ML estimates for materials that may not exist

Ba2InSn3 (Cm, No. 8)
functional: ML-r²SCAN
width of hyperbolic range: 0.000 eV

SrRhOsGa2 (P-42m, No. 111)
functional: ML-r²SCAN
width of hyperbolic range: 0.000 eV

Ga3Ag6Ir2Pd2 (Pmmn, No. 59)
functional: ML-r²SCAN
width of hyperbolic range: 0.000 eV

Y3Au4Ga2 (C2/m, No. 12)
functional: ML-r²SCAN
width of hyperbolic range: 0.000 eV

Y2CoNi4Rh (P4/mmm)
functional: ML-r²SCAN
width of hyperbolic range: 0.000 eV

YTa2Ru3 (P-3m1, No. 164)
functional: ML-r²SCAN
width of hyperbolic range: 0.000 eV

MgAgRh4 (C2/m)
functional: ML-r²SCAN
width of hyperbolic range: 0.000 eV

Mg3V8Ir4Pd2Au4 (Pm)
functional: ML-r²SCAN
width of hyperbolic range: 0.000 eV

CaLa4Y3Se8 (R-3m, No. 166)
functional: ML-r2SCAN+rVV10
width of hyperbolic range: 0.000 eV

Zr3V2 (C2/c)
functional: ML-r²SCAN
width of hyperbolic range: 0.000 eV

Ca3Ni2Sc9 (Immm)
functional: ML-r²SCAN
width of hyperbolic range: 0.000 eV

RuSn2 (P-4c2, No. 116)
functional: ML-r²SCAN
width of hyperbolic range: 0.000 eV

W2Mn21B6 (I4mm)
functional: ML-r²SCAN
width of hyperbolic range: 0.000 eV

Ca2IrAl3 (P63/mmc, No. 194)
functional: ML-r²SCAN
width of hyperbolic range: 0.000 eV

Mo6NBi (R-3m, No. 166)
functional: ML-r²SCAN
width of hyperbolic range: 0.000 eV

Sr2Ge3Ga2 (Pm, No. 6)
functional: ML-r²SCAN
width of hyperbolic range: 0.001 eV